Estimates, from a fitted model

Columns: ML-estimated enthalpy of formation [eV/atom]; ML-estimated thermal conductivity κ [W/(m K)]; ML-estimated volume per atom [Å³ per atom]; ML-estimated θ_D [K]
SmGa₁₃ is -0.20 25.5 18.7 274
Ca₃Rh₂ is -0.36 29.3 24 246
Be₀.₅Ca₀.₅O is -3.19 8.6 11.1 687
Cu₂SiO₄ is -1.79 5.4 10.6 479
Tm0.28Y0.72Hg2 is -0.54 17.8 23 186
SiAg₂ is 0.08 35.2 16.7 259
Re₃Al is -0.19 20.6 14.4 332
AgRbTe is -0.70 1.03 33 159
Hg3N2 is 0.44 3.06 18.4 140
KYb3Ti4O13 is -3.46 2.73 11.8 520
K₁₅Si₄ is -0.06 0.92 46 164
Ta1.92Nb0.08H0.94 is -0.12 31.9 13.0 310
Rb₃BaAsO₅ is -2.14 0.85 19.6 233
Cu₂Ge is -0.03 58 13.3 317
SrLa₃I₁₁ is -1.76 0.423 39 137
Sr5Sn4 is -0.68 0.95 35 203
K₃FeI₅ is -1.24 0.71 40 124
MgBr₂O₆ is -0.62 2.19 14.6 279
TaI₅ is -0.47 0.69 39 99.3
DyO₄ is -1.96 2.76 12.7 345
Mg17Ti12 is 0.01 20.8 20 399
K2H2SO5 is -1.77 1.12 13.5 312
Ce₂Rh₂O₇ is -2.47 7.0 12.1 414
YBrS is -2.33 2.85 29 209
AgBCl₄ is -0.97 0.52 24 148
CsEuGeSeS2 is -1.48 0.89 30 183
ZnHBrO is -1.29 1.80 16.7 218
MoPt₃ is -0.22 29.8 14.9 314
C2/m EuI3 is -1.50 0.97 40 113
Ni0.428Fe0.642Te is -0.22 6.6 19.9 207
Ni₁.₀₂O₁.₈S₀.₂ is -1.37 5.4 10.2 530
Pnma Zn₂AuF₇ is -1.96 1.75 12.8 284